Machine-learning estimates, not calculations

A-La2O3, defect pair of a fluorine substitutional on oxygen and the cobalt interstitial
functional: ML-predicted HSE06
pairing energy (energy cost of separating the pair) for F(O)^{-} + Co(i)^{-} -> (F(O)–Co(i))^{2-}: 0.58 eV

C [Fd-3m], Be on C's site next to H on C's site
functional: estimated HSE06
remark: shallow levels aren't counted
ε(2-/3-) − E_v: 4.32 eV

c-Si, defect pair of a substitutional platinum dopant and the iron interstitial
functional: ML-estimated HSE06
pairing energy (energy cost of separating the pair) for neutral defects: 0.99 eV

fluorite CaF2, defect pair of a vacant calcium site and the oxygen interstitial
functional: ML-estimated HSE06
pairing energy (energy cost of separating the pair) for Va(Ca)^{2-} + O(i)^{0} -> (Va(Ca)–O(i))^{2-}: 0.77 eV

ordered Hf0.5Zr0.5O2 [Pc], defect pair of a lithium substitutional on hafnium and a titanium substitutional on hafnium, an ordered alloy
functional: ML-estimated HSE06
pairing energy (energy cost of separating the pair) for Fermi level in the middle of the gap: 0.33 eV

Ga2O3 [C2/m], As migration by the interstitial mechanism, β-phase, charge -1
functional: ML-estimated r2SCAN
migration barrier: 0.46 eV

monoclinic ZrO2, defect pair of the carbon interstitial and the nickel interstitial
functional: ML-predicted HSE06
remark: shallow levels aren't counted
ε(-/2-) − E_v: 3.66 eV

cubic AlAs, defect pair of a titanium substitutional on aluminum and the lithium interstitial
functional: ML-HSE06
remark: shallow levels aren't counted
ε(+/0) − E_v: 1.43 eV

wurtzite AlN, defect pair of an arsenic substitutional on nitrogen and a lithium substitutional on aluminum
functional: ML-HSE06
remark: shallow levels aren't counted
ε(2+/+) − E_v: 1.7 eV

InGaZnO4 [P2/m], defect pair of a nitrogen substitutional on oxygen and a sodium substitutional on zinc, an ordered alloy
functional: ML-estimated HSE06
pairing energy (energy cost of separating the pair) for N(O)^{0} + Na(Zn)^{-} -> (N(O)–Na(Zn))^{-}: -0.16 eV

MgO [Fm-3m], Ga on Mg's site next to interstitial Co
functional: ML-HSE06
pairing energy (energy cost of separating the pair) for neutral defects: 1.2 eV

zircon (ZrSiO4), defect pair of a barium substitutional on silicon and a zinc substitutional on zirconium
functional: ML-predicted HSE06
remark: shallow levels aren't counted
ε(+/0) − E_v: 0.87 eV

zinc-blende GaAs [F-43m], Be on Ga's site next to interstitial As
functional: estimated HSE06
pairing energy (energy cost of separating the pair) for Be(Ga)^{-} + As(i)^{-} -> (Be(Ga)–As(i))^{2-}: 0.14 eV

2H-MoS2 [P6_3/mmc], defect pair of a rhenium substitutional on molybdenum and the vanadium interstitial
functional: ML-predicted HSE06
pairing energy (energy cost of separating the pair) for Re(Mo)^{0} + vanadium(i)^{0} -> (Re(Mo)–vanadium(i))^{0}: 0.59 eV

α-quartz SiO2 [P3_221], defect pair of the fluorine interstitial and the sodium interstitial
functional: estimated HSE06
remark: shallow levels aren't counted
ε(0/2-) − E_v: 7.52 eV

zinc-blende SiGe [F-43m], B on Si's site next to In on Si's site, an ordered alloy
functional: ML-HSE06
pairing energy (energy cost of separating the pair) for B(Si)^{-} + In(Si)^{-} -> (B(Si)–In(Si))^{2-}: -0.18 eV

cubic CeO2, defect pair of a tin substitutional on cerium and the sodium interstitial
functional: surrogate HSE06
pairing energy (energy cost of separating the pair) for Sn(Ce)^{-} + Na(i)^{+} -> (Sn(Ce)–Na(i))^{0}: 0.49 eV

theta-Al2O3 [C2/m], La on Al's site next to a vacancy of O
functional: surrogate HSE06
remark: shallow levels aren't counted
E_c − ε(0/-): 0.41 eV

HfO2 [Pca21], Mn migration by the interstitial mechanism, polar orthorhombic, charge +2
functional: ML-predicted r2SCAN
migration barrier: 2.7 eV

bromellite (BeO), defect pair of a carbon substitutional on oxygen and a niobium substitutional on beryllium
functional: ML-estimated HSE06
remark: shallow levels aren't counted
E_c − ε(-/2-): 1.06 eV

beta-Si3N4, defect pair of the manganese interstitial and the oxygen interstitial
functional: ML-estimated HSE06
pairing energy (energy cost of separating the pair) for Mn(i)^{2+} + O(i)^{0} -> (Mn(i)–O(i))^{2+}: 1.23 eV

TiO2 [I41/amd], P migration by the vacancy mechanism, anatase, on O's site, paired with a vacancy of O, charge +1
functional: ML-predicted r2SCAN
migration barrier: 2.11 eV

zinc-blende ZnS [F-43m], defect pair of a silicon substitutional on zinc and a strontium substitutional on zinc
functional: ML-HSE06
remark: shallow levels aren't counted
ε(2+/0) − E_v: 2.41 eV

C-type Sc2O3, defect pair of a lutetium substitutional on scandium and a vacant oxygen site
functional: ML-HSE06
remark: shallow levels aren't counted
ε(0/-) − E_v: 5.38 eV